Within ML-r2SCAN+rVV10, a La(111)/W-terminated W2B(001) stack (remark: this method failed a lab check) is found to have an interfacial work of separation of 3.2 J/m². In on Cd's site in Cd2TeSe [I-42d] (in the growth that favours it most) was studied in ML-r2SCAN+rVV10 with HSE06 band edges (remark: further charges may be stable), where its defect formation energy at mid-gap equals -0.2 eV. A neutral Rh vacancy in CuSi3Ni6Rh4 [P2/m] (Rh-rich) was studied in ML-r²SCAN, where its energy of formation equals 1.2 eV. Cd1 Co1 H1 O5 Re1 [Pnma] was studied in ML-r2SCAN+U (remark: without LO-TO splitting), where its highest optical phonon frequency at Γ equals 3291 1/cm. Au1 Ba4 P2 [Imma] was studied in ML-r2SCAN+rVV10, where its bulk modulus B equals 26 GPa. Within ML-r2SCAN+rVV10 with HSE06 band edges, P-1 CaGe2O5(100) on Ia-3 In2O3(100) is found to have a valence band discontinuity ΔE_v (positive if higher in CaGe2O5) of -0.7 eV. a Ni(111)/LiGaO2(010) stack was studied in ML-r2SCAN+rVV10 with HSE06 band edges, where its electron injection barrier equals 1.7 eV. O23 Pd2 Re2 Sr12 [Fm-3m] was studied in ML-r²SCAN, where its m_h* equals 5 mₑ. Within an ML model of a dielectric-dependent hybrid+SOC, β-Al1.25In0.25Ga0.5O3/β-Al0.5In0.25Ga1.25O3 on β-Al1.25In0.25Ga0.5O3(001) (remark: this method failed a lab check) is found to have a conduction band discontinuity ΔE_c (positive if higher in β-Al0.5In0.25Ga1.25O3) of -0.5 eV. the (010) As2 Rb2 Sn1 surface [Ibam] was studied in ML-r²SCAN, where its surface energy per unit area equals 0.2 J/m². Ag1 Se1 Sr1 Te2 Y1 [Cmcm] was studied in ML-r2SCAN and r2SCAN+rVV10, where its ion-clamped dielectric constant equals 7.8. Within ML-r2SCAN with hybrid band edges, an amorphous Al0.5Ba0.5S0.76N0.33/GaN gate stack (remark: a learned potential made the glass; this method failed a lab check) is found to have a conduction-edge offset (Al0.5Ba0.5S0.76N0.33 minus GaN) of 1.2 eV. Within ML-r2SCAN with HSE06's shift, Se0.6Sb0.31Si0.09 glass (remark: a learned potential made the glass; this method failed a lab check) is found to have a predicted Tauc band gap of 1.5 eV. Within ML-r2SCAN with HSE06 band edges, CaSi deposited on 3C-SiC(110) (remark: this method failed a lab check) is found to have an electron injection barrier of 0.5 eV. H2 Na1 P2 Rb1 [P2_1/c] was studied in ML-r²SCAN, where its predicted bandgap equals 2.1 eV. Within ML-HSE06+SOC, a ZnMgSe (75% Zn)/GaAsSb (43.75% Sb) heterostructure, coherently strained to (110)-oriented InP (remark: this method failed a lab check) is found to have a conduction band discontinuity ΔE_c (positive if higher in GaAs0.5625Sb0.4375) of -0.1 eV.